A fitted model's guesses for known or invented materials.

O5 Ta2 (#15), Mo substitutional on Ta, Δμ at the growth limit of lowest defect ΔH_f by ML-r2SCAN with HSE06 band edges (remark: further charges may be stable) => formation energy with Fermi level at valence band top (charge -1) 4.2 eV
rhombohedral double perovskite Ba2BiSbO6, Si substitutional on Sb, Δμ at the growth limit of lowest defect ΔH_f by ML-r2SCAN with HSE06 band edges (remark: further charges may be stable) => formation energy with Fermi level at valence band top (charge -1) 3.7 eV
Mg2(BO3)F (Pnma), interstitial H, in the growth that favours it most by ML-r2SCAN with HSE06 band edges (remark: further charges may be stable) => formation energy with Fermi level at valence band top (charge -1) 6.3 eV
ordered Mg0.25Zn0.75O (#8), H interstitial, Δμ at the growth limit of lowest defect ΔH_f by ML-r2SCAN with HSE06 band edges (remark: further charges may be stable) => formation energy with Fermi level at valence band top (charge -1) 5.6 eV